Q: What does ML-r2SCAN+rVV10 give for FeSi(110) covered by Cu₂SiS₃(010) (remark: this method failed a lab check)?
A: The work of separation is 1.63 J/m².

Task: estimate the ML-r2SCAN+rVV10 result for Ni₃S₂(101̄1) covered by K(110) (remark: this method failed a lab check).
Answer: work of separation 1.12 J/m²

Q: What does ML-r2SCAN+rVV10 give for Gd₃BiO₃(201̄) covered by MgBr₂(0001) (remark: this method failed a lab check)?
A: The work of separation is 0.26 J/m².

Task: estimate the ML-r2SCAN+rVV10 result for PdSb₂(110) covered by VP(101̄0) (remark: this method failed a lab check).
Answer: work of separation 1.65 J/m²

Task: estimate the ML-r2SCAN+rVV10 result for P-3m1 PtSe2(0001) on Fddd Sc2Te3(001) (remark: this method failed a lab check).
Answer: work of separation 0.30 J/m²

Task: estimate the ML-r2SCAN+rVV10 result for P-4m2 InGaSb2(100) [zincblende (110)] on Fm-3m ThSe(100) (remark: this method failed a lab check).
Answer: work of separation 1.10 J/m²

Q: What does ML-r2SCAN+rVV10 give for Fd-3m ZnGa2O4(110) on F-43m InP(110), fit 2 (remark: this method failed a lab check)?
A: The work of separation is 1.21 J/m².

Q: What does ML-r2SCAN+rVV10 give for ZnSe(110) covered by rhombohedral CuAlO₂(011̄2) (remark: this method failed a lab check)?
A: The work of separation is 0.45 J/m².

Q: What does ML-r2SCAN+rVV10 give for WC(101̄1) covered by Mg₂NF(001) (remark: this method failed a lab check)?
A: The work of separation is 2.43 J/m².

Task: estimate the ML-r2SCAN+rVV10 result for CuRhO₂(101̄4) covered by SnO₂(110) (remark: this method failed a lab check).
Answer: work of separation 1.71 J/m²

Task: estimate the ML-r2SCAN+rVV10 result for La₂O₂Se(011̄1) covered by K₂Pt(110) (remark: this method failed a lab check).
Answer: work of separation 0.49 J/m²

Q: What does ML-r2SCAN+rVV10 give for trigonal GeO₂(101̄0) covered by NaScO₂(101̄4) (remark: this method failed a lab check)?
A: The work of separation is 1.80 J/m².

Q: What does ML-r2SCAN+rVV10 give for MgAs₄(100) covered by Al(100) (remark: this method failed a lab check)?
A: The work of separation is 0.89 J/m².

Task: estimate the ML-r2SCAN+rVV10 result for Na₂PtO₂(010) covered by ZrRh₃(100) (remark: this method failed a lab check).
Answer: work of separation 1.75 J/m²

Task: estimate the ML-r2SCAN+rVV10 result for BaSnO₃(100) covered by Ta(110) (remark: this method failed a lab check).
Answer: work of separation 3.47 J/m²

Q: What does ML-r2SCAN+rVV10 give for Ge₂Sb₂Te₅(0001) covered by Ba₂ZnSb₂(010) (remark: this method failed a lab check)?
A: The work of separation is 0.47 J/m².